These calculated values have been blurred a little, so none is exact

{"formula": "monoclinic HfO2", "sg": "P2_1/c", "case": "tungsten–vacancy defect pair (W_Hf–V_O)", "xc": "approximate HSE06", "trap level Et − Ev (+1/0) [eV]": 3.13}